{"formula": "Ba₃ZnAl₃Si₂", "sg": "P6̄2m", "xc": "ML-DFT-r2SCAN", "plasma frequency ω_p [eV]": 2.8}
{"formula": "MnPdSi", "sg": "Pnma", "xc": "ML-DFT-r2SCAN", "plasma frequency ω_p [eV]": 3.7}
{"formula": "Mn7Fe2Co3Ni6", "sg": "P4/mmm", "xc": "ML-DFT-r2SCAN", "plasma frequency ω_p [eV]": 4.5}
{"formula": "NaBe₅N₄", "sg": "C2/m", "xc": "ML-DFT-r2SCAN", "plasma frequency ω_p [eV]": 2.1}
{"formula": "In₂Ir", "sg": "I4/mmm", "xc": "ML-DFT-r2SCAN", "plasma frequency ω_p [eV]": 5.8}
{"formula": "Y₂Sc₇Zn₈Ni₈Rh₇", "sg": "F4̄3m", "xc": "ML-DFT-r2SCAN", "plasma frequency ω_p [eV]": 2.8}
{"formula": "Fe29CoSn3Ir", "sg": "Cmmm", "xc": "ML-DFT-r2SCAN", "plasma frequency ω_p [eV]": 4.2}
{"formula": "Ba₂CuIr₂Ga", "sg": "Ibam", "xc": "ML-DFT-r2SCAN", "plasma frequency ω_p [eV]": 2.2}
{"formula": "Ba3Zn2Sn7", "sg": "Cmmm", "xc": "ML-DFT-r2SCAN", "plasma frequency ω_p [eV]": 3.8}
{"formula": "YMgGe", "sg": "Pnma", "xc": "ML-DFT-r2SCAN", "plasma frequency ω_p [eV]": 2.8}
{"formula": "Sr3K5", "sg": "Cmcm", "xc": "ML-DFT-r2SCAN", "plasma frequency ω_p [eV]": 2.8}
{"formula": "Ta₂Te", "sg": "Pbcn", "xc": "ML-DFT-r2SCAN", "plasma frequency ω_p [eV]": 2.0}
{"formula": "Cu2AgSi4", "sg": "R-3m", "xc": "ML-DFT-r2SCAN", "plasma frequency ω_p [eV]": 6.1}
{"formula": "GdRu₄Ge₂", "sg": "Pnnm", "xc": "ML-DFT-r2SCAN", "plasma frequency ω_p [eV]": 2.8}
{"formula": "Mg₇Ta₄Fe₁₄Co₇GeC₇", "sg": "Pmm2", "xc": "ML-DFT-r2SCAN", "plasma frequency ω_p [eV]": 1.6}
{"formula": "BaCr₃(BO₃)₄", "sg": "R32", "xc": "ML-r²SCAN+U", "plasma frequency ω_p [eV]": 0.7}
{"formula": "La₃Cu₂Ni₂As₅", "sg": "P4̄", "xc": "ML-DFT-r2SCAN", "plasma frequency ω_p [eV]": 2.5}
{"formula": "CaGeAl5", "sg": "P4/mmm", "xc": "ML-DFT-r2SCAN", "plasma frequency ω_p [eV]": 6.2}
{"formula": "Ru2Cl5Br", "sg": "Amm2", "xc": "ML-r²SCAN+rVV10", "plasma frequency ω_p [eV]": 0.7}
{"formula": "Hf2CrZn6", "sg": "P6/mmm", "xc": "ML-DFT-r2SCAN", "plasma frequency ω_p [eV]": 3.3}
{"formula": "Tc₅Ge₄Ru₅W₄", "sg": "I4/mmm", "xc": "ML-DFT-r2SCAN", "plasma frequency ω_p [eV]": 3.9}
{"formula": "La₄Pd₂VGa", "sg": "R3̄m", "xc": "ML-DFT-r2SCAN", "plasma frequency ω_p [eV]": 2.3}
{"formula": "PdRh₂Zn₈", "sg": "Immm", "xc": "ML-DFT-r2SCAN", "plasma frequency ω_p [eV]": 5.2}
{"formula": "ZrFeCu6GeS13", "sg": "Pmmm", "xc": "ML-DFT-r2SCAN", "plasma frequency ω_p [eV]": 1.9}
{"formula": "Ta₁₅Ti₆Pt₂C₁₆", "sg": "Imma", "xc": "ML-DFT-r2SCAN", "plasma frequency ω_p [eV]": 2.8}
{"formula": "Lu2Mg", "sg": "P63/mmc", "xc": "ML-DFT-r2SCAN", "plasma frequency ω_p [eV]": 3.1}
{"formula": "YWFe₆Co₅", "sg": "Imm2", "xc": "ML-DFT-r2SCAN", "plasma frequency ω_p [eV]": 2.7}
{"formula": "Mg6BeAlZn6", "sg": "Cmcm", "xc": "ML-DFT-r2SCAN", "plasma frequency ω_p [eV]": 5.5}
{"formula": "Sr₃MnAs₃", "sg": "Pnma", "xc": "ML-r²SCAN+rVV10", "plasma frequency ω_p [eV]": 1.1}
{"formula": "LaCu5Ga7", "sg": "Imm2", "xc": "ML-DFT-r2SCAN", "plasma frequency ω_p [eV]": 5.0}
{"formula": "VIn₂₁Si₃Se", "sg": "Cmcm", "xc": "ML-DFT-r2SCAN", "plasma frequency ω_p [eV]": 3.5}
{"formula": "Ni₅PdGe₂", "sg": "Pbam", "xc": "ML-DFT-r2SCAN", "plasma frequency ω_p [eV]": 2.0}